Estimated by a model fitted to DFT

When CrB(021) (Cmcm) deposited on Be(10-11) (P63/mmc) is calculated with estimated r2SCAN+rVV10, the separation work is 5.28 J/m^2.
We ran estimated r2SCAN+rVV10 on MgAg(110) (Pm-3m) deposited on Ar(100) (Fm-3m) (remark: this method failed a lab check: work of separation) and found that its separation work is 0.17 J/m^2.
When Pnma Pt3Ge2(100) on Pnma Ni2Si(100) is calculated with estimated r2SCAN+rVV10, the separation work is 3.6 J/m^2.
We ran estimated r2SCAN+rVV10 on ScSi(111) (Cmcm) deposited on RuO2(110) (P42/mnm) and found that its separation work is 3.61 J/m^2.
When P6/mmm TaB2(0001) on R-3m Bi(0001) is calculated with estimated r2SCAN+rVV10, the separation work is 1.55 J/m^2.
When Li2Se(110) (Fm-3m) deposited on LaAlO3(11-20) (R-3c) is calculated with estimated r2SCAN+rVV10, the separation work is 1.17 J/m^2.
We ran estimated r2SCAN+rVV10 on Co(100) (Fm-3m) deposited on BaCu2O2(112) (I41/amd) (remark: this method failed a lab check: work of separation) and found that its separation work is 1.89 J/m^2.
We ran estimated r2SCAN+rVV10 on AgCuS(100) (Cmcm) deposited on InSe(0001) (P-6m2) and found that its separation work is 0.24 J/m^2.
We ran estimated r2SCAN+rVV10 on Cmmm BiTi8O7(010) on P63/mmc NbSe2(0001) and found that its separation work is 1.32 J/m^2.
When LiGa(110) (Fd-3m) deposited on CoPt(100) (P4/mmm) is calculated with estimated r2SCAN+rVV10, the separation work is 3.34 J/m^2.
We ran estimated r2SCAN+rVV10 on Ni(111) on a W2C(111) substrate (remark: this method has passed no lab check, and failed one on pairs that react) and found that its ideal work of separation (W_sep) is 3.82 J/m^2.
When Ta2N(0001) (P-31m) deposited on Bi(01-15) (R-3m) is calculated with estimated r2SCAN+rVV10, the separation work is 2.45 J/m^2.
When Co(0001) on a SrMoO4(112) substrate is calculated with estimated r2SCAN+rVV10 (remark: this method failed a lab check: a work of adhesion's change between two substrates), the ideal work of separation (W_sep) is 0.8 J/m^2.
We ran estimated r2SCAN+rVV10 on I4/mcm CuAl2(101) on R-3m KDyS2(10-14) (remark: this method failed a lab check: work of separation) and found that its separation work is 0.9 J/m^2.
We ran estimated r2SCAN+rVV10 on Sn(100) on a CoSi(001) substrate (remark: this method has passed no lab check, and failed one on pairs that react) and found that its ideal work of separation (W_sep) is 1.82 J/m^2.
We ran estimated r2SCAN+rVV10 on Ta5Si3(110) (I4/mcm) deposited on Sn(110) (I41/amd) and found that its separation work is 2.95 J/m^2.